Surrogate-model predictions

Cu₆Sn₅(001)/ZrTe(101̄0) interface | surrogate r2SCAN+rVV10 | work of separation (WoS): 0.8 J m⁻²